Estimates, from a fitted model

For each compound: ML-estimated resistivity [μΩ·cm]; ML-estimated thermal conductivity [W/(cm K)]; ML-estimated formation enthalpy [eV/atom]
FeGa4Ho2Sn2: 57 0.15 -0.54
Tm2Ru3Ge5 (P4/mnc): 222 0.034 -0.64
Ti6Ni16Ge7: 433 0.028 -0.55
Ge4Nb5: 124 0.10 -0.51
Zn0.98Ni0.02 (P63/mmc): 7.3 1.0 -0.08
SnTeZr2: 66 0.12 -0.87
Ir2MnSi: 60 0.17 -0.54
InNb4S8: 345 0.021 -1.15
In0.3Ga0.7: 15.0 0.50 -0.02
OsSn: 107 0.14 0.06
IrIn2.99Al0.01: 558 0.019 -0.28
Ca3Ge13Ni4 (Pm-3n, cubic): 41.1 0.20 -0.36
EuInIr: 82 0.11 -0.58
CLa2Ru2Si (Immm, orthorhombic): 118 0.063 -0.62
PdSi2: 36.9 0.29 -0.33
NiSnPd3: 21.1 0.36 -0.39
Au2Hf3Ti2: 47.0 0.18 -0.40
Ge2Ta3: 122 0.09 -0.39
Pr3Se2Sn2: 125 0.069 -1.50
Mn4Sb12Sm: 187 0.026 -0.25
MgNi2P2: 24.2 0.35 -0.63
Au12Al (I4/mmm): 8.7 0.9 -0.05
Y4La3: 90 0.10 -0.04
Fe0.9Co0.1GaAl: 116 0.062 -0.27
Fe2GeC: 105 0.11 -0.02
CuGeZr: 68 0.15 -0.64
LuAlPt: 44.6 0.19 -1.16
CeNi4Si12: 70 0.15 -0.42
Sm2Ge5Ir0.15W2.85: 208 0.041 -0.44
NiCrO2: 17.6 0.44 -1.70